ML estimates for real and hypothetical materials (not simulated directly):

Calculations on trigonal Y2Pt12Sn7 (space group P-3) with ML-DFT-r2SCAN yield a plasma frequency of 2.73 eV.
Calculations on rhombohedral Zr2Ta2Os3Zn (space group R-3m) with ML-DFT-r2SCAN yield a plasma frequency of 3.09 eV.
With ML-DFT-r2SCAN, we obtain for NbRu4Ga3 (space group I4/mmm) a plasma frequency of 4.44 eV.
With ML-DFT-r2SCAN, we obtain for orthorhombic Nb2VZnAs12Rh2 (space group Cmmm) a plasma frequency of 2.19 eV.
With ML-r2SCAN, from the Fermi surface, we obtain for tetragonal Sc2Mn (space group I4/mmm) a mean plasma frequency of 3.06 eV.
With ML-DFT-r2SCAN, we obtain for Co3CuPt4S8 (space group P-6) a plasma frequency of 1.53 eV.
Calculations on tetragonal Tb2NiZn12 (space group P4/nbm) with ML-DFT-r2SCAN yield a plasma frequency of 4.57 eV.
With ML-DFT-r2SCAN, we obtain for orthorhombic Ti2SAs (space group Cmcm) a plasma frequency of 2.91 eV.
Calculations on rhombohedral Mn3Ir4Ga (space group R-3m) with ML-DFT-r2SCAN yield a plasma frequency of 3.38 eV.
With ML-DFT-r2SCAN, we obtain for orthorhombic TaV3W2Mo6 (space group Immm) a plasma frequency of 6.62 eV.
Calculations on monoclinic Pt2GaBi (space group P21/m) with ML-DFT-r2SCAN yield a plasma frequency of 5.72 eV.
Calculations on trigonal LaMgSi2Ge (space group P-3m1) with ML-DFT-r2SCAN yield a plasma frequency of 4.03 eV.
Calculations on orthorhombic CaZr4 (space group Imma) with ML-DFT-r2SCAN yield a plasma frequency of 2.44 eV.
Calculations on tetragonal Fe5Pt (space group P4/mmm) with ML-DFT-r2SCAN yield a plasma frequency of 6.01 eV.
Calculations on SrPdAu2Si (space group I-4m2) with ML-DFT-r2SCAN yield a plasma frequency of 5.08 eV.
Calculations on hexagonal Sc6AuSi2 (space group P-62m) with ML-DFT-r2SCAN yield a plasma frequency of 2.28 eV.
Calculations on orthorhombic Ti3Zn2Pt2 (space group Cmmm) with ML-DFT-r2SCAN yield a plasma frequency of 3.50 eV.
With ML-DFT-r2SCAN, we obtain for tetragonal Th3Pd2 (space group P4/mbm) a plasma frequency of 3.02 eV.
Calculations on YCuZn2Pt (space group Imm2) with ML-DFT-r2SCAN yield a plasma frequency of 5.79 eV.
With ML-r2SCAN, from the Fermi surface, we obtain for tetragonal HfNbAl2 (space group I4/mmm) a mean plasma frequency of 5.09 eV.
Calculations on orthorhombic CaPdAs2 (space group Cmcm) with ML-DFT-r2SCAN yield a plasma frequency of 4.57 eV.
Calculations on MgPtAl (space group Pnma) with ML-DFT-r2SCAN yield a plasma frequency of 5.61 eV.
Calculations on orthorhombic Ca2Sc3Cu3Pt2 (space group Pnma) with ML-DFT-r2SCAN yield a plasma frequency of 2.34 eV.
With ML-DFT-r2SCAN, we obtain for Yb4Ni6Al23 (space group C2/m) a plasma frequency of 2.70 eV.